Machine-learning estimates for materials that may not exist (not first-principles results).

KNaInBr₅ in No. 167 was studied in ML-r2SCAN+rVV10, where its m_e* equals 0.58 mₑ.